Surrogate-model predictions

We ran ML-estimated r2SCAN+rVV10 on V(110) on LaGaO3(100) (orthorhombic perovskite structure) (remark: this method failed a lab check: a work of adhesion's change between two substrates) and found that its separation work is 3.2 J/m2.

When hexagonal Ti (10-11) on orthorhombic HfSi (210) is calculated with ML-estimated r2SCAN+rVV10, the ideal work of separation (W_sep) is 3.6 J/m2.

We ran ML-estimated r2SCAN+rVV10 on hexagonal Nb2AlC (0001) on tetragonal Ta4N5 (100) and found that its ideal work of separation (W_sep) is 3.8 J/m2.

We ran ML-estimated r2SCAN+rVV10 on orthorhombic V2B3 (111) on cubic Ir (111) and found that its ideal work of separation (W_sep) is 4.6 J/m2.

We ran ML-estimated r2SCAN+rVV10 on rhombohedral Ti5Al2C3 (0001) on tetragonal NbP (103) and found that its ideal work of separation (W_sep) is 4.3 J/m2.

When hexagonal TaSi2 (10-11) on hexagonal Cd (10-11) is calculated with ML-estimated r2SCAN+rVV10, the ideal work of separation (W_sep) is 1.8 J/m2.

When Cmc21 Bi2GeO5(110) on Fm-3m KH(100) is calculated with ML-estimated r2SCAN+rVV10, the ideal work of separation (W_sep) is 0.6 J/m2.

We ran ML-estimated r2SCAN+rVV10 on Ir (001)/rock salt-type HfN (110) (remark: this method has passed no lab check, and failed one on pairs that react) and found that its separation work is 5.3 J/m2.

When P4mm BaTiO3(110) on P4/nmm PrOBr(001) is calculated with ML-estimated r2SCAN+rVV10, the ideal work of separation (W_sep) is 0.5 J/m2.

We ran ML-estimated r2SCAN+rVV10 on Fm-3m SrCl2(110) on Fd-3m C(110) and found that its ideal work of separation (W_sep) is 0.3 J/m2.

When hexagonal Sr (10-11) on AlB2-type ThNi2 (10-10) is calculated with ML-estimated r2SCAN+rVV10, the ideal work of separation (W_sep) is 2.4 J/m2.

When cubic Fe4N (111) on cubic LaRh2 (111) is calculated with ML-estimated r2SCAN+rVV10, the ideal work of separation (W_sep) is 3 J/m2.

We ran ML-estimated r2SCAN+rVV10 on tetragonal SrGa4 (103) on tetragonal FePt (001) and found that its ideal work of separation (W_sep) is 3.5 J/m2.

We ran ML-estimated r2SCAN+rVV10 on CrB-type NiB (110) on hexagonal AlB2 (10-12) and found that its ideal work of separation (W_sep) is 3.1 J/m2.

When I41/amd Mo2N(100) on P4/mmm TaRu(111) is calculated with ML-estimated r2SCAN+rVV10, the ideal work of separation (W_sep) is 4.3 J/m2.

When rutile-type RuO2 (101) on ζ-Fe2N-type W2C (010) is calculated with ML-estimated r2SCAN+rVV10, the ideal work of separation (W_sep) is 4 J/m2.